Compound; Space group; Functional; Remark; Result
antifluorite K2Te(111) grown on orthorhombic Zn2SnO4(001) [spinel (100)], coincidence cell 3; -; ML-r2SCAN+rVV10; this method failed a lab check; work of separation 0.9 J/m²
Cs2BaNbGe2F16; I213; ML-r2SCAN meta-GGA; -; mean electron mass 25 electron masses